Provenance: each value below was estimated by a machine-learned model emulating the named method, and none was calculated or measured. Some random noise has been added.

In this work, the pair binding strength (energy by which the neutral pair lies below its separate neutral constituents) for the Fe interstitial as a nearest neighbour of a single Ru interstitial in zinc-blende BAs at the surrogate HSE06 level is 1.4 eV.
In this work, the defect-pair binding energy (all species neutral, positive for attraction) for substitutional Re on the Si site paired with one Sc atom in an interstitial position at nearest-neighbour distance in SiGe at the surrogate HSE06 level is about 2.0 eV.
The relaxed separation work obtained with surrogate r2SCAN for the interface between Ag(111) and rhombohedral perovskite-type LaAlO3(10-14) containing a sheet density of 2.5e14 N atoms per cm² (remark: not checked against measurements) is 1.1 J/m2.
In surrogate HSE06, the pair binding strength (energy by which the neutral pair lies below its separate neutral constituents) associated with the Nb_Zr substitutional defect with an empty Si lattice site as its nearest neighbour in ZrSiO4 is 4.9 eV.
With the surrogate r2SCAN+rVV10 functional, the interfacial work of separation (both surfaces relaxed, impurity retained by the one that binds it more strongly) for YF3(111) (β-YF3 structure) covered first with Cl at 0.44 monolayer coverage and then with RuAl(110) (remark: this method failed a lab check: a work of adhesion's change between two substrates) works out to 0.47 J/m2.
Modelling TiO2(110) (rutile structure) coated with Rh(001), with 3.9 atoms of F per square nanometre at the boundary (remark: not checked against measurements) with surrogate r2SCAN, one finds that the relaxed separation work is 1.4 J/m2.
Using surrogate r2SCAN, we find that the segregation energy for the Li interstitial at the buried interface of HfZn2-covered Si(001) (remark: an idealized interface) is about -0.3 eV.
This section concerns the nearest-neighbour configuration of interstitial B and the Mo_i defect in 4H-SiC, whose binding energy (neutral pair relative to its separate neutral parts, positive if bound) in surrogate HSE06 is 1.92 eV.
Property: impurity-modified work of separation; system: a film of Cr(110) on rock salt-type NaF(001) with S impurities at 1.6e14 cm⁻² at the interface (remark: this method failed a lab check: a work of adhesion's change between two substrates); surrogate r2SCAN+rVV10 value: 0.3 J/m2.
We consider the Pt2Sn3/Si(110) heterointerface hosting one Li atom in an interstitial position (remark: an idealized interface), for which the surrogate r2SCAN interface segregation energy is -0.8 eV.
The surrogate HSE06 value of the neutral-interstitial binding energy for the complex formed when interstitial Zn joins a vacancy with one C on neighbouring lattice sites in Ge is 5.3 eV.
Using surrogate r2SCAN+rVV10, we find that the relaxed work of separation for W(110)/Ta-ended tungsten carbide-type TaN(10-12) with 1/4 ML of B between film and substrate (remark: this method has passed no lab check, and failed one on pairs that react) is 5.5 J/m².
At the surrogate HSE06 level, the pair binding energy (energy of the isolated neutral defects minus that of the neutral pair) for vanadium at an interstitial site and interstitial Mn on neighbouring sites in Si3N4 (P63/m) is about 2.3 eV.
System: interstitial Cu at the interface of SiGe(110) with an overlayer of GdSi (remark: an idealized interface); functional: surrogate r2SCAN; segregation energy (final minus initial energy as the dopant leaves the semiconductor interior for the best interface site): -2.2 eV.
In surrogate HSE06, the binding energy (cost of moving the two defects far apart, all species neutral) associated with a complex of Be on the Si sublattice and Fe substituting for Si at nearest-neighbour separation in silicon is 0.88 eV.
Our surrogate HSE06 estimate of the binding energy of the added interstitial for an interstitial Hf atom attached to a complex of one vacancy and four B on adjoining lattice sites in Si (remark: all defects neutral) is 5.2 eV.
In the case of a single Si vacancy and a single Ca atom replacing Si in adjacent positions in the Si2N2O (Cmc21) lattice, the neutral-pair binding energy from surrogate HSE06 is 4.0 eV.
What does surrogate HSE06 give for the capture energy (drop in energy on adding one neutral interstitial to the neutral cluster) of the Ru_i defect trapped by a cluster of three Se substituted next to a vacancy in Si? 1.0 eV.
